{"compound": "Rh6SnSb", "space_group": "Fm-3m, No. 225", "method": "ML-r2SCAN", "ΔEf [eV atom⁻¹]": -0.28}
{"compound": "RbNb2SbO8", "space_group": "P2/c", "method": "ML-r²SCAN+rVV10", "ΔEf [eV atom⁻¹]": -2.50}
{"compound": "Rb3Li3Fe2F12", "space_group": "Ia-3d", "method": "ML-r²SCAN+U", "ΔEf [eV atom⁻¹]": -3.01}
{"compound": "Mg5Au4Ga2O8(AsO4)4", "space_group": "C2/m, No. 12", "method": "ML-r²SCAN+rVV10", "ΔEf [eV atom⁻¹]": -1.65}
{"compound": "Ca4MgPb3", "space_group": "Im-3m, No. 229", "method": "ML-r2SCAN", "ΔEf [eV atom⁻¹]": -0.53}
{"compound": "Ca6In8SbAs11", "space_group": "P3, No. 143", "method": "ML-r²SCAN+rVV10", "ΔEf [eV atom⁻¹]": -0.80}
{"compound": "Cs4RbCuO2Mo", "space_group": "P4/mmm, No. 123", "method": "ML-r²SCAN+rVV10", "ΔEf [eV atom⁻¹]": -0.80}
{"compound": "SrCu", "space_group": "P21/m", "method": "ML-r2SCAN", "ΔEf [eV atom⁻¹]": -0.04}
{"compound": "CeTmMn4Al8Os2", "space_group": "Pm, No. 6", "method": "ML-r2SCAN", "ΔEf [eV atom⁻¹]": -0.44}
{"compound": "Sr4Cu2Sn5", "space_group": "Pmmn", "method": "ML-r2SCAN", "ΔEf [eV atom⁻¹]": -0.56}
{"compound": "Tl4IBr3", "space_group": "Cmmm, No. 65", "method": "ML-r²SCAN+rVV10", "ΔEf [eV atom⁻¹]": -0.87}
{"compound": "Ca24CrRu5O36", "space_group": "P-3", "method": "ML-r2SCAN", "ΔEf [eV atom⁻¹]": -2.74}
{"compound": "Nb3MnC", "space_group": "P4/nmm, No. 129", "method": "ML-BEEF-vdW", "ΔEf [eV atom⁻¹]": -0.25}
{"compound": "Ti2V4C3S3", "space_group": "C2/c, No. 15", "method": "ML-rev-vdW-DF2", "ΔEf [eV atom⁻¹]": -1.04}
{"compound": "C17H14CuN3Ta", "space_group": "P-1, No. 2", "method": "ML-r²SCAN+rVV10", "ΔEf [eV atom⁻¹]": 0.00}
{"compound": "NaSr4Sn2C12", "space_group": "Fmmm", "method": "ML-r²SCAN+rVV10", "ΔEf [eV atom⁻¹]": -0.18}